{"compound": "paolovite (SnPd₂)", "method": "ML-r2SCAN", "largest phonon band gap [cm⁻¹]": 1}